Ti5Si3/AlGaN2(000-1) interface by ML-r2SCAN with HSE06 band edges (remark: this method failed a lab check) → electron barrier 1.65 eV